# Machine-learning estimates for known or invented materials (not first-principles results)

* ordered Rb0.25Cs0.5Na0.25H (Cmcm): ML-DFT-r2SCAN estimated bandgap 3.29 eV
* HoCrO4Br (C2/m): ML-r²SCAN+rVV10 (remark: 4f levels left out) estimated bandgap 0.82 eV
* SrMnCrCoN3 (C2): ML-DFT-r2SCAN estimated bandgap 0.00 eV
* Tm6Ni2Si (Immm): ML-DFT-PBEsol (remark: 4f levels left out) estimated bandgap 0.00 eV
* ordered Ca4Cd0.5Zn0.5Fe3Si8O24 (C2): ML-r²SCAN+U estimated bandgap 2.93 eV
* YPt2Au (P4/mmm): ML-DFT-r2SCAN estimated bandgap 0.00 eV
* La6ThZr7N14 (R-3): ML-DFT-r2SCAN estimated bandgap 0.00 eV
* RbSnN (R3m): ML-r²SCAN+rVV10 estimated bandgap 1.37 eV